# Properties predicted by machine learning

With ML-r²SCAN on a learned potential's paths, we obtain for As migration by the interstitial mechanism in ZrIrAs (Pnma) (path: the easiest) a barrier height for migration of 0.99 eV. With ML-HSE06 hybrid DFT, we obtain for magnesium substituting for holmium (Mg(Ho)) in CsK2Ho(PO4)2 (P-3m1) (remark: further charges may be stable; 4f levels left out) an E(0/-1) - E_VBM of 0.81 eV. With ML-r²SCAN+rVV10, we obtain for Fm-3m Cu(100) on Pnma MoO3(100) (remark: this method failed a lab check) a work of separation (WoS) of 1.12 J/m2. Calculations on a (2-1-11)-oriented Ag3Fe(CN)6 surface (P-31m) (from the bulk band edges) with ML-r2SCAN meta-GGA yield a VBM depth below vacuum of 6.60 eV. With ML-r2SCAN meta-GGA, we obtain for TiZr2Pt9 (P4/mmm) a plasma energy of 2.00 eV. With ML-r2SCAN meta-GGA, we obtain for crystalline Tl3Al on amorphous ZrO2 (remark: a learned potential made the glass; this method failed a lab check) a gate electrode EWF of 3.75 eV. With ML-r2SCAN meta-GGA, we obtain for the (001) surface of HfCoSb (Pnma) a specific surface energy of 1.44 J/m2. With ML-r2SCAN meta-GGA, we obtain for K3BV2O8 (P21/c) a ΔHf of -2.54 eV atom⁻¹. Calculations on the GaAs(100)–Hf5Si3 interface with ML-r²SCAN with HSE06 band edges (remark: this method failed a lab check) yield an n-type Schottky barrier height of 0.60 eV. With an ML model of the study of adsorption in HSE06 (starting from r²SCAN's structures), we obtain for the (110) surface of MgSiAs2 (I-42d) an E_ads of OH (HSE06) of -0.50 eV. Calculations on CuGeS3 (P3m1) with ML-r2SCAN meta-GGA yield a plasma energy of 2.60 eV. With ML-r²SCAN+rVV10, we obtain for Na2Sr3Ga2PCl9 (P-1) an electron effective mass m* of 1.62 m_e.